RhCo<sub>3</sub>Sc<sub>2</sub> (C2/m), pair of Co_Rh and Rh_Co antisite defects, charge: 0
functional: ML-r²SCAN
formation energy of a pair of neighbouring anti-site defects: -0.2 eV